Rough figures, taken from calculations and perturbed at random.

Method: approximate r2SCAN (VASP, unrelaxed, k points: 2); property: segregation energy from the bulk; structure: the As impurity occupying Si site 13 in the amorphous Ti0.50Si0.50 contact film on Si (sample 6, neighbouring atoms: 6 Ti and 2 Si); value: about -0.51 eV.
For B_Si in the film at the a-Ti0.50(Si,Ge)0.50/Si0.5Ge0.5 interface (sample 17, site 8, neighbors: 7 Ti, 1 Ge, 1 Si), the segregation energy from the bulk at the approximate r2SCAN (VASP, relaxed) level of theory is about 0.42 eV.
Approximate HSE06 hybrid DFT predicts the binding energy (positive if they attract) (between neutral defects) for a nearest-neighbor Ga_Mg–Al_Mg pair in rock-salt MgO to be about 1.36 eV.
In the case of a CF/MgBr2 heterobilayer (remark: this method failed a lab check: barrier for holes), the hole barrier from the lower sheet into the upper from approximate r2SCAN+rVV10 with HSE06 band edges is 1.14 eV.
With approximate r2SCAN+rVV10 with HSE06 band edges, the electron barrier from the lower sheet into the upper for a Mo0.5W0.5Se2/GaS heterobilayer is about -0.54 eV.
The approximate dielectric-dependent hybrid+SOC prediction for the electron barrier from the first layer into the second of the interface of K0.5Na0.5TaO3 with LaScO3, coherently strained to (001)-oriented K0.5Na0.5TaO3 (remark: this method failed a lab check: barrier for electrons) is 2.4 eV.
Within the approximate HSE06+SOC approximation, the shift of the electron barrier for Se for Si in plane 4 (site 2, with 2 Ge and 2 Si as neighbours) at a contact of amorphous Ti0.50(Si,Ge)0.50 on Si0.5Ge0.5, sample 13 takes the value -0.74 eV.
The approximate r2SCAN meta-GGA data give the transition level above valence band (+2/0) for a nearest-neighbor V_Se–V_Se pair in sphalerite ZnSe as 1.10 eV.
In the approximate HSE06 hybrid DFT description of the Si0.75Ge0.25/Si(110) interface containing Br interstitials (areal density 1.19 × 10¹⁴ cm⁻²) (remark: another sort of site lies lower; the alloy is an ordered stand-in), the partition energy (inside Si0.75Ge0.25 less inside Si) is -0.20 eV.
This section concerns a nearest-neighbor C_i–Mg_C pair in cubic diamond (C) (remark: Mg_C–C_i(0) has rearranged away from the named sites), whose binding energy (positive if they attract) (between neutral defects) in approximate HSE06 hybrid DFT is about 5.28 eV.
For the Si0.5Ge0.5/Si(110) heterojunction with Se on an interfacial Ge or Si site (areal density 1.19 × 10¹⁴ cm⁻²) (remark: the alloy is an ordered stand-in), the partition energy (inside Si0.5Ge0.5 less inside Si) expected from approximate r2SCAN meta-GGA is about -0.11 eV.
The entry for B in place of Al or Ga at the interface of AlN on GaN(0001) (2.85×10¹⁴ per cm²) records the approximate HSE06 hybrid DFT segregation energy (from the interior of GaN) as 0.0 eV.
Next is silicon hopping between interstitial positions in α-quartz GeO2 (P3_121, net charge 0) (remark: r2SCAN's barrier changed by +0.45 eV from the smaller supercell to the larger, so it may not be converged in the cell's size; In r2SCAN a form with the displaced host atom further from the guest, or the host further rearranged, lies up to 0.1 eV below the lowest compact form; At the highest saddle the closed shell isn't the lowest electronic state), where approximate r2SCAN meta-GGA puts the migration barrier (in all three dimensions) at about 3.33 eV.
